Rough figures, taken from calculations and perturbed at random.

At the approximate HSE06 level, the segregation energy (from the interior of Si0.75Ge0.25) for Na as an interstitial at the interface of Si0.75Ge0.25 on Si(001) (1.69×10¹⁴ per cm²) (remark: the alloy is an ordered stand-in) is 0.01 eV.
We report the approximate HSE06 segregation energy (from the interior of Si) for aluminum occupying germanium or silicon sites at the interface of silicon grown on (001)-oriented Si$_{0.75}$Ge$_{0.25}$ (at a coverage of 1.66 × 10¹⁴ atoms cm⁻²) (remark: the alloy is an ordered stand-in) as about -0.10 eV.
The segregation energy (from the interior of Si0.5Ge0.5) for zinc replacing germanium or silicon at the interface of Si$_{0.5}$Ge$_{0.5}$ grown on (001)-oriented germanium (at a coverage of 1.55 × 10¹⁴ atoms cm⁻²) (remark: the alloy is an ordered stand-in), according to approximate r²SCAN, is -0.3 eV.
The approximate r²SCAN segregation energy (from the interior of GaAs) for substitutional N on the As site at the Al$_{0.25}$Ga$_{0.75}$As/GaAs(001) interface (at a coverage of 1.56 × 10¹⁴ atoms cm⁻²) is about -0.3 eV.
Q: What is the approximate r²SCAN segregation energy (from the interior of Si0.5Ge0.5) for Ga substituting for Ge or Si at the Si$_{0.5}$Ge$_{0.5}$/Si(110) heterointerface (at a coverage of 0.6 × 10¹⁴ atoms cm⁻²) (remark: the alloy is an ordered stand-in)? A: -0.01 eV.
As for Br_i at the Si$_{0.75}$Ge$_{0.25}$/Si(001) heterointerface (at a coverage of 1.69 × 10¹⁴ atoms cm⁻²) (remark: the alloy is an ordered stand-in), the segregation energy (from the interior of Si) with approximate HSE06 comes out at -0.1 eV.
Evaluating the segregation energy (from the interior of Si0.75Ge0.25) for Tl substituting for Ge or Si at the Si$_{0.75}$Ge$_{0.25}$/Si(001) heterointerface (at a coverage of 1.69 × 10¹⁴ atoms cm⁻²) (remark: the alloy is an ordered stand-in) with approximate HSE06 gives about 0.00 eV.
Method: approximate r²SCAN; property: segregation energy (from the interior of Ge); structure: B in place of Ge or Si at the interface of Ge on Si(110) (0.8×10¹⁴ per cm²); value: 0.1 eV.
For substitutional Cd on the Al, Ga or In site at the In$_{0.5}$Al$_{0.5}$P/In$_{0.5}$Ga$_{0.5}$P(001) heterointerface (at a coverage of 1.55 × 10¹⁴ atoms cm⁻²), the approximate HSE06 segregation energy (from the interior of In0.5Al0.5P) is -0.12 eV.
Note that the approximate HSE06 segregation energy (from the interior of Si0.75Ge0.25) for indium occupying germanium or silicon sites at the interface of silicon grown on (001)-oriented Si$_{0.75}$Ge$_{0.25}$ (at a coverage of 1.66 × 10¹⁴ atoms cm⁻²) (remark: the alloy is an ordered stand-in) is about -0.08 eV.
With exchange and correlation described by approximate r²SCAN, the segregation energy (from the interior of Ge) for N replacing Ge or Si at the interface between Ge and the Si(001) substrate (at a coverage of 1.69 × 10¹⁴ atoms cm⁻²) (remark: another sort of site lies lower) is about -0.5 eV.
The approximate r²SCAN number for the segregation energy (from the interior of AlN) of substitutional Bi on the N site at the AlN/GaN(0001) interface (at a coverage of 2.85 × 10¹⁴ atoms cm⁻²) is -2.08 eV.
The approximate HSE06 data give the segregation energy (from the interior of Ge) for Pb in place of Ge at the interface of GaAs on Ge(001) (1.55×10¹⁴ per cm²) as about -0.23 eV.
For Tl in place of Ge or Si at the interface of Ge on Si0.25Ge0.75(001) (0.79×10¹⁴ per cm²) (remark: the alloy is an ordered stand-in), we find the approximate r²SCAN segregation energy (from the interior of Ge) to be -0.03 eV.
Approximate r²SCAN predicts the segregation energy (from the interior of Si0.5Ge0.5) for Cu_i at the Si$_{0.5}$Ge$_{0.5}$/Si(110) heterointerface (at a coverage of 0.6 × 10¹⁴ atoms cm⁻²) (remark: the alloy is an ordered stand-in) to be about -0.2 eV.
What does approximate r²SCAN give for the segregation energy (from the interior of Si) of Se in place of Ge or Si at the interface of Si0.5Ge0.5 on Si(001) (0.84×10¹⁴ per cm²) (remark: the alloy is an ordered stand-in)? 0.0 eV.
In this work, the segregation energy (from the interior of Si) for In in place of Ge or Si at the interface of Si0.75Ge0.25 on Si(001) (0.84×10¹⁴ per cm²) (remark: the alloy is an ordered stand-in) at the approximate r²SCAN level is about -0.14 eV.
